Values estimated by a neural network for materials that may not exist (not first-principles results)

[ML-r²SCAN+rVV10] bilayer Cd(OH)2 (remark: this method failed a lab check): work of separation = 0.55 J/m²
[ML-r²SCAN+rVV10] double-layer Ti5As2Se4 (remark: this method failed a lab check): work of separation = 0.39 J/m²
[ML-r²SCAN+rVV10] double-layer Nb3IrS8 (remark: this method failed a lab check): work of separation = 0.35 J/m²
[ML-r²SCAN+rVV10] bilayer VSbSe3 (remark: this method failed a lab check): work of separation = 0.32 J/m²